# Output of a DFT surrogate for possibly hypothetical materials (not calculations)

We ran ML-r2SCAN+rVV10 on Cs<sub>2</sub>NbCl<sub>4</sub>F<sub>2</sub> (space group C2/m) and found that its m<sub>e</sub>* is 23.0 m₀.
We ran ML-DFT-r2SCAN on the (411) surface of ScTa7 (space group Im-3m) and found that its surface formation energy is 2.38 J m-2.
We ran ML-r2SCAN+rVV10 on amorphous Si<sub>0.11</sub>Te<sub>0.37</sub>S<sub>0.52</sub> (remark: a learned potential made the glass) and found that its density ρ is 3.68 g/cc.
When a dilute Ca solute in Zr (space group P63/mmc) is calculated with ML-DFT-r2SCAN, the solution energy relative to the elemental solute is 1.10 eV.
When GaF3 (space group R-3c) is calculated with ML-DFT-HSE06, the high-frequency dielectric constant ε<sub>∞</sub> is 2.16.
We ran ML-r2SCAN and HSE06 on manganous fluoride (MnF<sub>2</sub>) (space group P2<sub>1</sub>/c) and found that its static k value is 7.7.
When an ErFe2B2C(001) slab (space group #139) is calculated with ML-DFT-r2SCAN, the electron work function is 3.28 eV.
We ran ML-r2SCAN+rVV10 on V<sub>Cd</sub><sup>×</sup> in ordered Cd<sub>1.5</sub>Hg<sub>3.5</sub>Cl<sub>8</sub> (space group P2<sub>1</sub>/m) (cadmium-rich environment) and found that its defect formation energy is 2.72 eV.
When a neutral B monovacancy in KZn4(BO3)3 (space group Pbam, no. 55) (at the B-rich extreme) is calculated with ML-DFT-r2SCAN, the defect formation energy is 9.13 eV.
We ran ML-r2SCAN with HSE06 band edges on Mo<sub>5</sub>Si<sub>3</sub> in contact with GaN(000-1) (remark: this method failed a lab check) and found that its Schottky barrier Φ<sub>n</sub> is 0.42 eV.
When Cu4SiO6 (space group I-42d) is calculated with ML-r2SCAN+U, the rigidity modulus is 44.1 GPa.
We ran ML-DFT-r2SCAN on LaMgGaSn (space group Cmc2<sub>1</sub>) and found that its estimated band gap is 0.00 eV.
When CdAlGeF (space group P4/nmm) is calculated with ML-DFT-r2SCAN, the bulk modulus K is 60 GPa.
We ran ML-DFT-r2SCAN on Sr<sub>2</sub>Rh<sub>5</sub>Cu<sub>5</sub> (space group Pmmm) and found that its rigidity modulus is 55 GPa.
We ran ML-DFT-r2SCAN on Sr in Pt at 800 K and found that its free energy change per solute atom on segregation from the bulk to grain boundaries is -1.46 eV.
When the Ce<sub>2</sub>GeN<sub>4</sub>(111) surface (space group Fd-3m) is calculated with ML-DFT-r2SCAN, the OH adsorption energy (r2SCAN) is -0.62 eV.
We ran ML-DFT-r2SCAN on Hf<sub>4</sub>MoIr<sub>3</sub> (space group I4/mmm) and found that its bare plasma frequency ω<sub>pl</sub> is 4.04 eV.
We ran ML-r2SCAN+rVV10 on NbGe<sub>2</sub>(0001) (P6<sub>2</sub>22) grown on Sr<sub>3</sub>SiO(010) (Pnma) (remark: this method failed a lab check) and found that its work of interfacial separation is 1.42 J m-2.
When the Gd<sub>3</sub>FeGaS<sub>7</sub>(110) surface (space group C2/c) is calculated with ML-r2SCAN+rVV10, the ionization energy is 4.69 eV.
We ran ML-DFT-r2SCAN on the Al<sub>2</sub>O<sub>3</sub>/Os<sub>3</sub>Sb interface (remark: a learned potential made the glass) and found that its ideal work of separation with unrelaxed surfaces is 0.28 J m-2.
When In<sub>x</sub>Ga<sub>1−x</sub>P (x = 0.5)/In<sub>0.5</sub>Al<sub>0.4375</sub>Ga<sub>0.0625</sub>P on a (001) InP substrate is calculated with ML-HSE06 + spin-orbit coupling (remark: this method failed a lab check), the CBM of In<sub>0.5</sub>Al<sub>0.4375</sub>Ga<sub>0.0625</sub>P relative to In<sub>0.5</sub>Ga<sub>0.5</sub>P is 0.15 eV.
We ran ML-DFT-r2SCAN on Nb<sub>3</sub>Sn<sub>2</sub>C<sub>2</sub> (space group R-3m) and found that its estimated band gap is 0.00 eV.
When Sc<sub>0.9</sub>Zr<sub>0.1</sub>O<sub>1.55</sub> in contact with Si is calculated with ML-r2SCAN with hybrid band edges (remark: a learned potential made the glass; this method failed a lab check), the conduction band offset (Sc<sub>0.9</sub>Zr<sub>0.1</sub>O<sub>1.55</sub> minus Si) is 1.51 eV.
We ran ML-r2SCAN and HSE06 on CsGeF<sub>6</sub> (space group P-1) and found that its static k value is 5.16.